# Output of a DFT surrogate for possibly hypothetical materials (not first-principles results)

Compound, Space group, Method, Crystal density [g/cm³]
V12MoGe3, "Pmmm, No. 47", ML-r2SCAN, 7.2